Y2Lu4S9 (space group Fddd)
functional: ML-r²SCAN, without spin-orbit coupling, over all directions
average electron effective mass: 0.50 m₀

amorphous P54Hf37Zr5La4 oxide
functional: ML-r²SCAN+rVV10
remark: a learned potential made the glass
formation energy per atom: -3.02 eV/atom

1L MoTe₂ contacted by Au(100)
functional: ML-r²SCAN+rVV10 with HSE06 band edges
remark: this method failed a lab check
Ec − EF at the interface: 0.65 eV

Ta₂Ni₃Si (space group R3̄m, No. 166), nickel vacancy hopping, path: the easiest
functional: ML-r²SCAN on a learned potential's paths
migration energy barrier: 1.68 eV

Li₂ZnSiSe₄ (space group I4̄2m, No. 121)
functional: ML-r²SCAN+rVV10
G-modulus: 19.5 GPa

MnGa₃O₆ (space group R3̄c, No. 167)
functional: ML-r²SCAN+U and HSE06
static εr: 14.8

D022 NbGa₃(101)/tetragonal Sr₃Ti₂O₇(001)
functional: ML-r²SCAN+rVV10
remark: this method failed a lab check
separation work: 1.20 J m-2

SbS(PS4) (space group Cmce)
functional: ML-r²SCAN+rVV10
average electron effective mass: 0.85 m₀

Y₃Au₃Bi₄ (space group I4̄3d, No. 220), iron substituting for yttrium
functional: ML-r²SCAN+rVV10 with HSE06 band edges
remark: further charges may be stable
(0/-) thermodynamic transition level above the valence band edge: 0.16 eV

Bi₂Hf₃₁Sn₁₁O₈₈ (space group P1, No. 1)
functional: ML-HSE06
predicted Eg: 2.32 eV

amorphous Zn48P34Se18 oxide
functional: ML-r²SCAN+rVV10
remark: a learned potential made the glass
formation energy per atom: -1.98 eV/atom

LaPtGe3 (space group Cm)
functional: ML-r²SCAN
E_form: -0.76 eV/atom

LiAuThTe3 (space group Cmcm)
functional: ML-r²SCAN+rVV10
bulk modulus B: 34.2 GPa

Ta(Ca) alloy at 550 K
functional: ML-r²SCAN
grain-boundary segregation free energy ΔG_seg: -1.18 eV

MgO (space group Fm-3m), C on O's site
functional: ML-HSE06
remark: further charges may be stable
(+/0) thermodynamic transition level above the valence band edge: 2.22 eV

La₀.₅Bi₀.₅AlO₃/LaAl₀.₇₅Lu₀.₂₅O₃ heterojunction on a (001) SrTiO₃ substrate
functional: an ML model of a dielectric-dependent hybrid + spin-orbit coupling
remark: this method failed a lab check
VBM of La₀.₅Bi₀.₅AlO₃ relative to LaAl₀.₇₅Lu₀.₂₅O₃: -0.03 eV